BeMg4S5 in No. 119, Be_Mg center, defect formation energy minimized over growth conditions; ML-r²SCAN with HSE06 band edges (remark: further charges may be stable); formation energy with Fermi level in mid gap: 0.09 eV
BSe (boron monoselenide) in No. 166, Ag_i center; an ML model of the study of a defect (r²SCAN+rVV10, against HSE06's band edges) (remark: further charges may be stable); defect's formation energy in mid-gap, under the growth that favours it: 3.20 eV
CaGa2O4 (monocalcium gallate) in No. 107, H_i center, defect formation energy minimized over growth conditions; ML-r²SCAN with HSE06 band edges (remark: further charges may be stable); formation energy with Fermi level in mid gap: 0.13 eV
CdAg2SiSe3S in No. 8, Al_Si center; an ML model of the study of a defect (r²SCAN+rVV10, against HSE06's band edges) (remark: further charges may be stable); defect's formation energy in mid-gap, under the growth that favours it: 0.17 eV